Throughout this document, values are a machine-learned model's estimates of what the named functional would produce, not calculations or measurements. Some random noise has been added.

Entry for the Fe_i defect placed at the GdSi-on-SiGe(110) interface (remark: an idealized interface): ML-estimated r2SCAN segregation energy (dopant energy at the best interface site minus that inside the semiconductor) = -2.6 eV.
ML-estimated r2SCAN | Bi substituting for Si at the interface that Si(001) forms with CuTe (remark: an idealized interface) | minimum segregation energy (interface minus semiconductor interior, at the most favourable site) | -1.6 eV
For the work of adhesion (energy per area to part the interface into relaxed surfaces, leaving the impurity where the energy is lower) of Cr(110)/Y2O3(110) with 5.1 atoms/nm² of S between film and substrate (remark: this method failed a lab check: a work of adhesion's change between two substrates), ML-estimated r2SCAN+rVV10 yields 0.5 J m⁻².
The ML-estimated r2SCAN segregation energy (final minus initial energy as the dopant leaves the semiconductor interior for the best interface site) for Hf0.5Zr0.5O1.45N0.36 on Si(001) with Sc at an interstitial site at the interface (remark: an idealized interface; a learned potential made the glass) is -4.93 eV.
Method: ML-estimated HSE06; property: defect-pair binding energy (all species neutral, positive for attraction); structure: monolayer WS2 with an adsorbed O atom sitting right next to substitutional Br on the S site; value: 1.4 eV.
The ML-estimated HSE06 prediction for the binding energy of the complex (neutral defects, energy released on pairing) of P on S's site next to Te on S's site in 2H-WS2 (P63/mmc) is 0.3 eV.
According to ML-estimated HSE06, the pair binding energy (positive means attraction) for neutral pair from neutral constituents for a Zr_Si-Ba_Si pair in Si-I equals 2.8 eV.
For a complex of substitutional germanium and a sodium interstitial defect in Si, the pair binding energy for neutral defects (positive = bound) at the ML-estimated HSE06 level of theory is about 0.5 eV.
Turning to an extra Al atom between lattice sites held at a single Ge2V defect in diamond cubic Si (Fd-3m), the ML-estimated HSE06 capture energy (drop in energy on adding one neutral interstitial to the neutral cluster) amounts to about 6.3 eV.
With the ML-estimated HSE06 functional, the overall binding energy for a vacancy with one Sn and three Se on neighbouring lattice sites in diamond cubic Si (Fd-3m) (remark: all defects neutral) works out to 7.91 eV.
ML-estimated HSE06 | the Na_i defect bound to a cluster of three As substituted next to a vacancy in α-germanium | trap binding energy (last interstitial only, all species neutral, positive if trapped) | 2.1 eV
Note on a defect pair of interstitial Zn and interstitial Zr in rhombohedral AlLaO3: binding energy (positive if they attract) (between neutral defects) with ML-estimated HSE06 is 0.7 eV.
The predicted E$_{bind}$ for neutral defects (energy released on pairing) for Pt incorporated on the Si sublattice neighboring W at an interstitial site in zinc-blende SiGe (ordered alloy structure), using ML-estimated HSE06, is 1.5 eV.
This section concerns one As atom in place of a host Si atom at the junction of MnSi and SiGe(001) (remark: an idealized interface), whose minimum segregation energy (interface minus semiconductor interior, at the most favourable site) in ML-estimated r2SCAN is -0.7 eV.
